| Formula | Symmetry | System | Method | Remark | Result |
|---|---|---|---|---|---|
| hexagonal trititanium aluminide (0001)/hexagonal tungsten diselenide (0001) stack | - | - | ML-r2SCAN+rVV10 | this method failed a lab check | ideal work of separation 1.19 J/m2 |
| (001)-oriented Sc$_3$AlC$_3$ surface | Pmma | - | ML-r²SCAN | - | vacuum work function 3.52 eV |
| Cu$_2$HgSiTe$_3$S | Cm | $\mathrm{F_{i}}$ | an ML model of the study of a defect (r2SCAN+rVV10, against HSE06's band edges) | further charges may be stable | formation energy of the defect with the Fermi level at mid-gap, under growth conditions that favour it 1.39 eV |
| LaNiPdSnP | P4/nmm | - | ML-r²SCAN | - | plasma frequency ω$_p$ 4.09 eV |
| amorphous Si-La-Zr-O (cation ratio Si:La:Zr = 49:44:7) | - | - | ML-r2SCAN+rVV10 | a learned potential made the glass | density ρ 4.59 g/cm^3 |
| La$_4$Sc$_2$N | I4$_1$/amd | neutral $\mathrm{V_{N}}$, N-rich limit | ML-r²SCAN | - | energy of formation 3.94 eV |
| Rb$_2$KLaCl$_6$ | P2$_1$/c | - | ML-r2SCAN+rVV10 | - | conduction-band effective mass 38 m_0 |
| BaO$_2$ (barium peroxide) | Pnma | (010)-oriented surface, from the bulk band edges | ML-HSE06 | - | ionization energy 4.59 eV |